Surrogate-model predictions

## Ti3B4(001) [Immm]/SrGa2Te4(010) [Cccm] interface
surrogate r²SCAN+rVV10 results
remark: this method failed a lab check: work of separation
work of separation W_sep: 1.09 J m⁻²

## YZn(100) [Pm-3m]/LaSn3(111) [Pm-3m] interface
surrogate r²SCAN+rVV10 results
work of separation W_sep: 2.19 J m⁻²

## NbFeSb(110) [F-43m]/LaCuOSe(100) [P4/nmm] interface
surrogate r²SCAN+rVV10 results
work of separation W_sep: 1.58 J m⁻²

## Pm-3m ScAl3(111) on I4/mcm CuAl2(110)
surrogate r²SCAN+rVV10 results
work of separation W_sep: 2.36 J m⁻²